# Surrogate-model predictions

ML-r²SCAN+rVV10 run on Si0.47La0.31Ca0.15Al0.07OxNy glass (N/(N+O) = 0.37) (remark: a learned potential made the glass) finished: E = 98 GPa
ML-r²SCAN+rVV10 run on amorphous Ga20Te73Sb7 (remark: a learned potential made the glass) finished: E = 23 GPa
ML-r²SCAN+rVV10 run on In2O3-MgO-Ga2O3 glass (41.2 mol% In2O3 and 5.9 mol% Ga2O3, balance MgO) (remark: a learned potential made the glass) finished: E = 115 GPa
ML-r2SCAN run on glassy Fe74P16Ta10 (remark: a learned potential made the glass; the modulus is about 15% above a fully relaxed glass's) finished: E = 151 GPa
ML-r²SCAN+rVV10 run on WO3-TiO2-SiO2-BaO glass (30 mol% TiO2, 18 mol% SiO2 and 9 mol% BaO, balance WO3) (remark: a learned potential made the glass) finished: E = 49 GPa
ML-r²SCAN+rVV10 run on amorphous Ta43Ba57 at 2.605 g/cm³ (remark: a learned potential made the glass) finished: E = 36 GPa
ML-r²SCAN+rVV10 run on Ge33In30S37 glass (remark: a learned potential made the glass) finished: E = 49 GPa
ML-r²SCAN+rVV10 run on Zr0.47Y0.35Si0.18OxNy glass (N/(N+O) = 0.64) (remark: a learned potential made the glass) finished: E = 135 GPa